Output of a DFT surrogate for real and hypothetical materials (not calculations)

We ran ML-HSE06 with spin–orbit coupling on the junction between InGaP (In fraction 0.9375) and InAlP (In fraction 0.75) on a (001) InP substrate (remark: this method failed a lab check) and found that its hole barrier from In₀.₉₃₇₅Ga₀.₀₆₂₅P into In₀.₇₅Al₀.₂₅P is 0.06 eV. We ran ML-HSE on monoclinic KBaBiP₂ [Cc] and found that its estimated E_gap is 1.12 eV. When hexagonal Tl₅Pb₃Cl₁₂ [P-62m] is calculated with ML-r2SCAN+rVV10, the estimated E_gap is 0.00 eV. We ran ML-r²SCAN on tetragonal PbCuSF [P4/nmm] and found that its r2SCAN electronic dielectric constant is 7.94. We ran ML-r2SCAN+rVV10 on hexagonal ScSnH [P-6m2] and found that its modulus of rigidity (G) is 39.4 GPa. We ran ML-r2SCAN+rVV10 on CsPa6Te2 [I4/mmm] and found that its intraband plasma frequency is 2.51 eV. We ran ML-r²SCAN on BaCo4Pt2 [P63] and found that its bulk elastic modulus is 94 GPa. We ran ML-HSE06 with spin–orbit coupling on the junction between AlAs and AlAsP (P fraction 0.0625) on a (001) In₀.₄₃₇₅Ga₀.₅₆₂₅P substrate (remark: this method failed a lab check) and found that its hole barrier from AlAs into AlAs₀.₉₃₇₅P₀.₀₆₂₅ is 0.04 eV.